Learned estimates of DFT results for real and hypothetical materials (not simulated directly).

Calculations on Sn5ZnCa3Se14 (No. 150) with ML-r²SCAN yield a first moment of the normalized phonon density of states of 133 cm-1.

With ML-r2SCAN+rVV10, we obtain for BiP3Se6 (No. 11) a first moment of the normalized phonon density of states of 157 cm-1.

Calculations on TiC2P3 (No. 44) with ML-r²SCAN yield a first moment of the normalized phonon density of states of 434 cm-1.

With ML-r²SCAN, we obtain for Be2Ir2Ti2OF2 (I4/mmm) a first moment of the normalized phonon density of states of 319 cm-1.

Calculations on La2CN3I (No. 65) with ML-r²SCAN yield a first moment of the normalized phonon density of states of 389 cm-1.

Calculations on Na3GdB6H24 (No. 14) with ML-r²SCAN yield a first moment of the normalized phonon density of states of 1062 cm-1.

Calculations on CoSr10Po4O20 (No. 131) with ML-r2SCAN+U yield a first moment of the normalized phonon density of states of 253 cm-1.

With ML-r2SCAN+U, we obtain for VBiSrF6 (No. 149) a first moment of the normalized phonon density of states of 216 cm-1.

Calculations on Bi2Sn2Al2Ba4TeSe11 (No. 36) with ML-r2SCAN+rVV10 yield a first moment of the normalized phonon density of states of 123 cm-1.

With ML-r²SCAN, we obtain for TaFe2Ca2N5 (No. 14) a first moment of the normalized phonon density of states of 349 cm-1.

Calculations on SmS2 (I4/mmm) with ML-r²SCAN yield a first moment of the normalized phonon density of states of 187 cm-1.

Calculations on Li3NaTeO5 (No. 2) with ML-r²SCAN yield a first moment of the normalized phonon density of states of 386 cm-1.